Within ML-r²SCAN, the (110) surface plane of ordered Mg0.75Cd0.25O (P4/mmm, No. 123) (from the bulk band edges) is found to have a valence band maximum below the vacuum level of 4.4 eV.
Within ML-r²SCAN, Ba5OPtW2 (Cm, No. 8) is found to have an unscreened plasma frequency of 1.6 eV.